{"formula": "Cd0.625Mg0.375Se0.875Te0.125–Al0.75In0.25As heterointerface grown on GaSb(001)", "xc": "ML-HSE06+SOC", "remark": "this method failed a lab check", "CBM of In0.25Al0.75As relative to Cd0.625Mg0.375Se0.875Te0.125 [eV]": 0.4}
{"formula": "La3ScMg", "sg": "No. 12", "xc": "ML-r²SCAN", "predicted E_gap [eV]": 0.0}
{"formula": "AgZnBSe3", "sg": "P21/m", "xc": "ML-r2SCAN+rVV10", "predicted E_gap [eV]": 1.0}
{"formula": "Y6ScCu", "sg": "P-6m2", "xc": "ML-r²SCAN", "Drude plasma frequency [eV]": 1.8}
{"formula": "Nb2O5", "sg": "C2/m", "xc": "ML-r²SCAN", "ε_s": 23}
{"formula": "Sc2H14C10N10Cl7", "sg": "No. 2", "xc": "ML-rev-vdW-DF2", "formation energy from the elements [eV/atom]": -0.5}
{"formula": "RuMo on amorphous ZrO2", "xc": "ML-r²SCAN", "remark": "a learned potential made the glass", "work of separation with slabs frozen at the interface geometry [J/m2]": 2.7}
{"formula": "Po10Ge3Pd2O30", "sg": "No. 7", "xc": "ML-HSE", "optical dielectric constant": 5.6}
{"formula": "Cu2Ni3Pt3", "sg": "No. 10", "case": "(111) surface plane", "xc": "ML-r²SCAN", "E_surf [J/m2]": 1.8}
{"formula": "melt-quenched amorphous Ta0.53Hf0.41Ti0.06O2.265", "xc": "ML-r2SCAN+rVV10", "remark": "a learned potential made the glass", "density ρ [g/cc]": 8.1}
{"formula": "MgCu6Zn5", "sg": "No. 59", "xc": "ML-r2SCAN, quasi-harmonic to first order", "r²SCAN orientation-averaged coefficient of linear thermal expansion at 300 K [ppm/°C]": 19}
{"formula": "melt-quenched amorphous Ba0.76Y0.15Al0.09O1.12", "xc": "ML-r2SCAN+rVV10", "remark": "a learned potential made the glass", "ΔE_form [eV/atom]": -3.1}
{"formula": "Nd7ThRu8O24", "sg": "No. 6", "case": "(100) surface plane", "xc": "ML-r²SCAN", "E_surf [J/m2]": 1.5}
{"formula": "amorphous Si57Sr39Al4 oxynitride with 23% N", "xc": "an ML model of a learned potential", "density ρ [g/cc]": 3.4}
{"formula": "Sr2Hf6O13", "sg": "No. 132", "xc": "ML-r2SCAN+U and HSE06", "ε_s": 29}
{"formula": "GaRu2SiAs", "sg": "No. 107", "xc": "ML-HSE", "predicted E_gap [eV]": 0.0}
{"formula": "Ni2CuTaO6", "sg": "I-43m", "xc": "ML-r2SCAN and HSE06", "optical dielectric constant": 7.4}
{"formula": "In0.75Al0.125Ga0.125As–In0.25Al0.75As0.8125Sb0.1875 heterointerface grown on InP(001)", "xc": "ML-HSE06+SOC", "remark": "this method failed a lab check", "CBM of In0.25Al0.75As0.8125Sb0.1875 relative to In0.75Al0.125Ga0.125As [eV]": 0.9}
{"formula": "V4Si3As2O15", "sg": "P-1", "xc": "ML-HSE", "predicted E_gap [eV]": 2.6}
{"formula": "NbH2 on a Ge(110) substrate", "xc": "ML-r2SCAN with HSE06 band edges", "remark": "this method failed a lab check", "Schottky barrier Φ_n [eV]": 0.5}
{"formula": "ScZn on a BeTe(001) substrate", "xc": "ML-r²SCAN", "interface energy E_int [J/m2]": -0.2}
{"formula": "Cd3BeS4", "sg": "No. 121", "xc": "ML-r²SCAN", "ε_s": 9}
{"formula": "Sc7Tl2CoNi2Te6", "sg": "P-3m1", "xc": "ML-r2SCAN+rVV10", "G-modulus [GPa]": 38}
{"formula": "MgSb2O6", "sg": "No. 136", "case": "(110) surface plane, from the bulk band edges", "xc": "ML-r2SCAN+U", "IP [eV]": 8.5}
{"formula": "Sm8TaGe2Se8", "sg": "I4/mmm", "xc": "ML-GGA-PBEsol", "remark": "4f levels left out", "predicted E_gap [eV]": 0.0}
{"formula": "melt-quenched amorphous As52Ge18Se30", "xc": "ML-r²SCAN", "remark": "a learned potential made the glass", "ε_s": 13}
{"formula": "monolayer α-In2Se3 (tetrahedral In down) on Ta2Se", "xc": "ML-r2SCAN+rVV10 with HSE06 band edges", "remark": "this method failed a lab check", "Schottky barrier Φ_n [eV]": 0.1}
{"formula": "Zn4Pt7Si6", "sg": "No. 229", "xc": "ML-r²SCAN", "incompressibility [GPa]": 176}
{"formula": "Ca2SnGe6S11", "sg": "Cmcm", "case": "(010) surface", "xc": "ML-r²SCAN", "E_surf [J/m2]": 0.2}
{"formula": "WMoO6", "sg": "No. 2", "xc": "ML-r2SCAN+U", "predicted E_gap [eV]": 2.1}
{"formula": "melt-quenched amorphous Nb0.67Ta0.33O2.5", "xc": "ML-r2SCAN with HSE06's shift", "remark": "a learned potential made the glass; this method failed a lab check", "predicted E_g (Tauc) [eV]": 4.2}
{"formula": "Mn2Cu9Tl", "sg": "No. 123", "case": "(001) surface plane", "xc": "an ML model of the study of adsorption in HSE06+D4 (starting from r2SCAN's structures)", "E_ads of OH (HSE06+D4) [eV]": 0.0}